# Surrogate-model predictions for real and hypothetical materials (not simulated directly)

Crystal & Space group & Case & Method & Formation enthalpy [eV] \\
\hline
Ca3Ti2AlB3Mo2C3 & Pmn21 & neutral Al vacancy, Al-rich & ML-r²SCAN & 2.1 \\
CaCdZrTiO6 & P42 & neutral O vacancy, O-rich & ML-r²SCAN & 5.0 \\
Ti$_3$Te & P312 & neutral vacancy on the titanium sublattice, Ti-rich & ML-r²SCAN & 1.3 \\
CaAg$_3$Si$_2$ & C2/m & neutral vacancy on the silicon sublattice, Si-rich & ML-r²SCAN & 1.1 \\
AuPdSn & F$\bar{4}$3m & neutral vacancy on the palladium sublattice, Pd-rich & ML-r²SCAN & 0.8 \\
CaTiSi2O7 & C2 & neutral Ca vacancy, Ca-rich & ML-r²SCAN & 11.2 \\
Mg$_2$HgZnO$_4$ & I$\bar{4}$2m & neutral vacancy on the oxygen sublattice, O-rich & ML-HSE & 2.8 \\
Sr$_3$OS$_2$ & P$\bar{3}$m1 & neutral vacancy on the oxygen sublattice, O-rich & ML-r²SCANh & 6.3 \\